Machine-learning estimates, not calculations

Formula	Theory	Remark	Ideal work of separation (W_sep) [J/m²]
Fm-3m PtSn2(110) on P63/mmc Ti3AlC2(0001)	ML-r2SCAN+rVV10	-	3.3
trigonal SiO2(10-10) with a Ta4AlC3(0001) overlayer	ML-r2SCAN+rVV10	this method failed a lab check: work of separation	3.31